Estimates, from a fitted model

For each compound: ML-estimated shear modulus [GPa]; ML-estimated formation enthalpy [eV/atom]; ML-estimated atomic volume [Å³ per atom]
Al3Ge2 38.4 -0.07 19.71
ZrNbFe 51 -0.18 17.09
Rh2Se3 56 -0.46 17.83
Hf0.4Zr0.6C0.967 176 -1.09 13.00
Nd2MnO5 68 -3.14 13.26
LaTiInC 50 -0.55 19.80
Cr2CS 99 -0.45 11.03
V3Ge2BSeS6 40.2 -0.80 17.63
Cs4K5Ga3O9 16.3 -1.88 20.2
Bi0.9Sb1.1S3 17.9 -0.30 24.6
SiSe3O8 28.2 -1.38 13.33
RuNb2 89 -0.24 16.29
HfMgO3 100 -3.55 11.13
Na3Mg3CoB2F17 28.7 -3.28 11.83
B2Fe2Sn 89 -0.17 10.81
LiBi3O4F2 29.2 -1.78 14.68
SnNi5 68 -0.15 12.20
FeCoIr (Fm-3m) 83 -0.09 12.91
Sm3Cu3As7 40.6 -0.87 19.29
YbAl0.11Rh4.89 81 -0.30 16.02
Ni0.7Pd0.3 68 -0.03 12.22
Y2MgGe2 58 -0.85 22.3
SiGe2 57 -0.04 21.7
LiNiF3 45.2 -2.61 10.00